Values estimated by a neural network for possibly hypothetical materials.

MgBa2Se3 [#62], Se monovacancy
functional: ML-r2SCAN+rVV10 with HSE06 band edges
remark: further charges may be stable
transition level above valence band (+1/0): 2.24 eV

I4/mcm Ta2B(101) on P-1 HfZrO4(110) [baddeleyite (110)]
functional: ML-r2SCAN+rVV10 with HSE06 band edges
remark: this method failed a lab check
electron barrier: 1.25 eV